Estimates, from a fitted model

# ML-estimated Debye temperature θ_D [K]; ML-estimated atomic volume [Å³]; ML-estimated thermal conductivity λ [W/(m K)]
LiMn3Ir4O12: 372 10.84 4.61
TeRh2: 257 16.92 12.5
I4/mmm BaNi2Sb2: 205 22.6 14.8
Pr2Ni2N: 249 17.88 11.0